Machine-learning estimates, not calculations

## Cu₂ZnSiTe₄(001) with a chrome carbide (001) overlayer
ML-predicted r²SCAN+rVV10 results
remark: this method failed a lab check: work of separation
interface separation energy: 1.94 J m⁻²